Estimated by a model fitted to DFT

Formula, Space group, System, Functional, Result
zinc-blende GaAs, F-43m, Cd substituting for Ga and Fe at a site normally held by Ga side by side, ML-estimated HSE06, stabilization energy of the pair in Cd_Ga(-1) + Fe_Ga(0) → Cd_Ga–Fe_Ga(-1) 0.05 eV
InGaZnO4, P2/m, "substitutional Nb on the In site with a single Ta atom replacing Zn as its nearest neighbour, an ordered alloy", estimated HSE06, binding energy associated with Nb_In(+2) + Ta_Zn(+1) → Nb_In–Ta_Zn(+3) -0.39 eV
MgO, Fm-3m, substitutional Al on the Mg site and Ba at a site normally held by Mg on neighbouring sites, ML-HSE06, binding energy (positive if they attract) (Al_Mg(+1) + Ba_Mg(+1) → Al_Mg–Ba_Mg(+2)) -0.07 eV
hexagonal GaN, -, F interstitial beside Cl replacing a N atom, estimated HSE06, association energy for Cl_N(+2) + F_i(-1) → Cl_N–F_i(+1) 1.39 eV
beta-Ga2O3, C2/m, single Ge atom replacing Ga as a nearest neighbour of Sc on the Ga sublattice, ML-predicted HSE06, binding energy (positive if they attract) (between neutral defects) 0.04 eV
quartz-type GeO2, -, nearest-neighbour pair of the K_i defect and a single Si atom replacing Ge, ML-HSE06, "complex binding energy, Si_Ge(0) + K_i(-1) → Si_Ge–K_i(-1) 0.4 eV"
wurtzite AlN, -, B on Al's site next to Mn on Al's site, ML-estimated HSE06, binding energy of the neutral pair 0.26 eV
zircon-type ZrSiO4, -, 1NN complex of one W atom in place of a host Si atom with an empty Si lattice site, estimated HSE06, energy released by the reaction W_Si(+1) + v_Si(-4) → W_Si–v_Si(-3) 1.56 eV
HfZrO4, Pc, "N_O-V_Hf complex, an ordered alloy", ML-HSE06, fixed-charge binding energy for N_O(-1) + v_Hf(-1) → N_O–v_Hf(-2) 2.58 eV
bixbyite In2O3, -, first-neighbour pair formed by an extra F atom between lattice sites and interstitial O, estimated HSE06, "binding energy, neutral complex from neutral partners 0.77 eV"
alpha-quartz SiO2, P3221, As on O's site next to B on Si's site, ML-estimated HSE06, "complex binding energy, As_O(+2) + B_Si(0) → As_O–B_Si(+2) 4.6 eV"
bixbyite Y2O3, -, complex of an Al atom occupying an Y site and interstitial Ni, surrogate HSE06, Fermi-level-dependent binding energy at the conduction band's bottom 0.71 eV
wurtzite ZnO, P63mc, Sc occupying one Zn site paired with a single C interstitial at nearest-neighbour distance, ML-predicted HSE06, binding energy (positive if they attract) (Sc_Zn(+1) + C_i(0) → Sc_Zn–C_i(+1)) 0.27 eV
4H-SiC, -, Cu_i interstitial paired with interstitial fluorine, ML-estimated HSE06, charge-conserving binding energy for Cu_i(-1) + F_i(-1) → Cu_i–F_i(-2) 0.01 eV
sphalerite-type CdTe, -, S on Te's site next to interstitial Mn, ML-estimated HSE06, "binding energy, neutral complex from neutral partners -0.01 eV"
baddeleyite-type HfO2, -, substitutional Nb on the Hf sublattice beside F in place of one O atom, ML-estimated HSE06, binding energy for all-neutral constituents 1.45 eV
α-Al2O3, -, Cl-on-O substitution in the first coordination shell of In occupying one Al site, estimated HSE06, fixed-charge binding energy for Cl_O(+1) + In_Al(-2) → Cl_O–In_Al(-1) 1.83 eV
monoclinic ZrO2, -, F_O substitutional defect and the S-on-O substitution side by side, ML-estimated HSE06, binding energy (positive if they attract) (F_O(+1) + S_O(+6) → F_O–S_O(+7)) -0.7 eV
alpha-SnO, P4/nmm, "interstitial Na next to interstitial vanadium (V, which isn't a vacancy)", estimated hybrid DFT (HSE06), pair binding energy for (Naᵢ–vanadiumᵢ)⁺⁴ formed from Naᵢ⁺¹ + vanadiumᵢ⁺³ (> 0 is attractive) -0.47 eV
c-elemental silicon, -, substitutional carbon dopant paired with interstitial vanadium, estimated HSE, "E_bind ((C(Si)–vanadium(i))²⁺ formed from C(Si)⁰ + vanadium(i)²⁺, positive if bound) -0.03 eV"
zinc-blende SiGe, -, "Sc in place of one Ge atom beside substitutional Ga on the Si sublattice, an ordered alloy", estimated HSE06, charge-neutral pair binding energy 0.14 eV
CuAu-I ordered InGaAs2, -, "interstitial F beside interstitial Cr, an ordered alloy", ML-predicted HSE06, binding energy in the neutral charge state 1.18 eV
beta-Si3N4, -, single Sc atom replacing Si with one Ge atom in place of a host Si atom as its nearest neighbour, ML-HSE06, pair binding energy (Ge_Si(0) + Sc_Si(+1) → Ge_Si–Sc_Si(+1)) 0.06 eV
rhombohedral LaAlO3, -, As substituting for La in the first coordination shell of Be on the Al sublattice, ML-HSE06, binding energy (attraction positive) for As_La(+2) + Be_Al(0) → As_La–Be_Al(+2) 0.58 eV
hafnon (HfSiO4), -, nearest-neighbor pair of Mn replacing a Si atom and B in place of one Hf atom, estimated HSE06, binding energy of the pair in charge state 0 1.69 eV
rutile TiO2, P42/mnm, first-neighbour pair formed by a single Li interstitial and the Lu_Ti substitutional defect, surrogate HSE06, pair binding energy for a Fermi level at the host's own trapped hole's level 0.03 eV
wurtzite BeO, P63mc, Li on the Be sublattice directly beside a single C atom replacing O, ML-estimated HSE06, Fermi-level-dependent binding energy at the valence band's top 3.08 eV
diamond, -, O_C-Sb_C pair, estimated HSE06, binding energy (Fermi level at the conduction band's bottom) 6.21 eV
Si2N2O, Cmc21, nearest-neighbour pair of one Cr atom in an interstitial position and substitutional C on the Si site, ML-HSE06, fixed-charge binding energy for C_Si(-1) + Cr_i(0) → C_Si–Cr_i(-1) 2.77 eV
bulk 2H-WS2, -, first-neighbour pair formed by the B_W substitutional defect and the Ti_W substitutional defect, ML-HSE06, fixed-charge binding energy for B_W(-1) + Ti_W(-1) → B_W–Ti_W(-2) -0.04 eV
rutile SnO2, -, Li atom occupying a Sn site beside an Ag_Sn substitution, ML-estimated HSE06, complex binding energy with E_F at the conduction band's bottom -2.49 eV
hexagonal La2O3, -, Ga on La's site next to Sr on La's site, ML-estimated HSE06, binding energy (positive if they attract) (between neutral defects) 0.39 eV